According to ML-r2SCAN meta-GGA, an YIn/diamond(100) Schottky junction has a specific interface energy γ$_{i}$ of 3.08 J m⁻².